Q: What does ML-DFT-r2SCAN give for a-Ti₀.₆₄Ca₀.₃₆O₀.₈₉N₀.₅ (remark: a learned potential made the glass)?
A: The dielectric constant κ (static) is 23.5.

Q: What does ML-r2SCAN+rVV10 give for tetragonal Rb₂CdSnO₄ (#121)?
A: The isotopically pure average lattice thermal conductivity at 300 K (r2SCAN, BTE) is 1.73 W/m·K.

Q: What does ML-DFT-r2SCAN give for monoclinic Cs₂CoV₂O₇ (#10)?
A: The average electron effective mass is 13.5 m_0.

Q: What does ML-vdW-DF3-opt2 give for orthorhombic ordered Ba₂Zr₀.₇₅Ti₀.₂₅Se₀.₅S₃.₅ (#65)?
A: The heat of formation is -2.01 eV/atom.

Q: What does ML-r2SCAN+rVV10 give for a-(Ta₂O₅)₀.₈₄₆(Ga₂O₃)₀.₀₇₇(ZrO₂)₀.₀₇₇ (remark: a learned potential made the glass)?
A: The per-atom formation energy is -2.99 eV/atom.

Task: estimate the ML-r2SCAN+rVV10 result for rhombohedral Na₄In₂Te₃ (#166).
Answer: incompressibility 21.9 GPa

Q: What does ML-DFT-r2SCAN give for orthorhombic MgGaAlF₆ (#33) (remark: without LO-TO splitting)?
A: The top zone-centre optical mode is 661 cm^-1.

Task: estimate the ML-DFT-r2SCAN result for triclinic Y₇Ta₈MoAs₁₆ (#2).
Answer: incompressibility 123 GPa